Values estimated by a neural network for known or invented materials (not simulated directly):

ML-r2SCAN run on Nb3Os on AlN(0001) finished: interface energy = 2.47 J/m2
ML-r2SCAN run on Ni2Si on diamond(110) finished: interface energy = 4.17 J/m2